Task: estimate the ML-r2SCAN result for Li$_2$Ba$_3$S$_2$F$_4$ in No. 139.
Answer: B$_0$ 53 GPa

Task: estimate the ML-r2SCAN result for Ba$_6$Ti$_{12}$In$_2$Pd$_5$Rh (111) in No. 65.
Answer: surface energy 0.82 J m⁻²

Task: estimate the ML-r²SCAN with HSE06 band edges result for Tm on a GaN(0001) substrate (remark: this method failed a lab check; 4f levels left out).
Answer: Schottky barrier height for electrons 1.18 eV

Task: estimate the ML-r2SCAN result for a neutral O vacancy defect in BaPdO$_2$ in No. 12 (O-rich).
Answer: energy of formation 3.01 eV

Q: What does ML-r²SCAN+U give for K4Rb2Ag3O9 in Pc (remark: without LO-TO splitting)?
A: The maximum zone-center phonon frequency (no LO-TO splitting) is 724 cm⁻¹.

Task: estimate the ML model of the study of adsorption in HSE06+D4 (starting from r²SCAN's structures) result for Sc$_3$Si$_2$B$_4$ (11-21) in No. 189.
Answer: CO adsorption energy (HSE06+D4) -2.16 eV

Task: estimate the ML-PBEsol result for the (102) surface of YTe2C2 in P4/mbm.
Answer: surface energy 0.21 J m⁻²

Q: What does ML-r2SCAN give for a dilute Cu impurity in elemental chromium in No. 229?
A: The enthalpy of dissolution of the solute from its elemental form is 0.90 eV.

Q: What does ML-HSE06 give for lanthanum orthoniobate (011) in No. 13 (from the bulk band edges)?
A: The VBM depth below vacuum is 6.64 eV.

Task: estimate the ML model of a dielectric-dependent hybrid + spin-orbit coupling result for the BiGaO$_3$/Ag$_{0.5}$K$_{0.5}$SbO$_3$ heterojunction, coherently strained to (001)-oriented KTa$_{0.25}$Sb$_{0.75}$O$_3$ (remark: this method failed a lab check).
Answer: conduction band offset (second layer relative to the first layer) -2.41 eV

Q: What does ML-r²SCAN+rVV10 give for B-terminated Ta$_2$B(001) with a Cr(110) overlayer (remark: this method failed a lab check)?
A: The work of separation is 4.84 J m⁻².

Task: estimate the ML-r²SCAN+rVV10 result for amorphous Al85Si9Zr6 oxynitride with 9% N (remark: a learned potential made the glass).
Answer: energy of formation ΔE$_f$ -3.03 eV atom⁻¹